Approximate values: calculated results with some random noise added.

In this work, the segregation energy (from the interior of InP) for a substitutional O impurity (As or P site) at the In0.5Ga0.5As/InP(001) interface (incorporated dose: 1.43x10^14 at/cm2) at the approximate hybrid DFT (HSE06) level is 0.0 eV.
With exchange and correlation described by approximate r²SCAN+rVV10 with HSE06 band edges, the hole barrier from the lower sheet into the upper for Mo0.75W0.25S2 on WTeS (remark: this method failed a lab check: barrier for holes) is 0.08 eV.
Based on approximate r²SCAN+rVV10, the work of separation for CsCl-type PrHg(110)/rhombohedral SrSn2As2(0001) is estimated at 0.9 J/m².
If approximate DFT (r2SCAN) is used for the germanium–vacancy pair moving on the aluminum sublattice in Al (aluminum) (Fm-3m, #225, fcc), the resulting solute-vacancy binding energy (positive if they attract) is 0.1 eV.
The approximate DFT (r2SCAN) prediction for the upper bound on the migration barrier (in all three dimensions) of Ru migration by the interstitial mechanism in La2O3 (P-3m1, hexagonal, charge +1, unpaired electrons: 1) is 2.4 eV.
